ML-DFT-r2SCAN predicts that the (010) surface plane of Ca2Ge5N8 (Pmn21) (from the bulk band edges) has an ionisation energy of 5.0 eV.

ML-DFT-r2SCAN predicts that the (310) surface plane of Dy2SrTa2WN6 (Cmcm) has a surface energy of 1.8 J/m^2.